Machine-learning estimates, not calculations

Within ML-predicted r2SCAN+rVV10, the tetragonal Nb5Te4(110)/face-centered cubic lead(111) interface is found to have a W_sep of 0.57 J m⁻².

a ruthenium(0001)/rock salt-structured barium oxide (110) stack was studied in ML-predicted r2SCAN+rVV10 (remark: this method failed a lab check: a work of adhesion's change between two substrates), where its W_sep equals 1.25 J m⁻².

the hexagonal magnesium telluride (10-10)/trigonal CaCd2P2(10-11) interface was studied in ML-predicted r2SCAN+rVV10, where its W_sep equals 0.63 J m⁻².

Cmcm CaAg(111) on Cmc21 MoP2(010) was studied in ML-predicted r2SCAN+rVV10, where its W_sep equals 1.79 J m⁻².